Estimates, from a fitted model

Columns: ML-estimated fundamental gap [eV]; ML-estimated Debye temperature θ_D [K]
Cs0.85Rb0.15Br (Fm-3m): 6.83 131
CsLa(SeO₄)₂: 5.08 266
potassium vanadium sulfide K₃V₅S₁₄: 0.86 230
tin potassium sulfide Sn₀.₉₉K₀.₀₁S (No. 62): 1.14 222
Sb0.85Bi0.15O2: 3.27 374
zinc cadmium phosphide Zn₀.₇Cd₂.₃P₂: 0.83 238
In₀.₅P₀.₅Ga₀.₈₃As₀.₁₇: 0.86 262
CuBiSeO0.95Te0.05: 0.74 239
ZnSiAs₀.₅₄P₁.₄₆: 2.01 424
In₀.₆Cr₀.₄Tl₁.₇₅Sb₅.₇₅Se₁₁: 0.88 161
Sn4Bi3S8Br: 1.00 192
barium lead oxide Ba₀.₉Pb₀.₁O₂: 2.63 284
yttrium mercury phosphide YHg₃P₃: 0.66 210
Eu₂Ti₂Se₂O₅ (No. 139): 1.22 342
V2PdS6 (C2/m): 0.52 284
NaNbS₂O₇: 3.52 338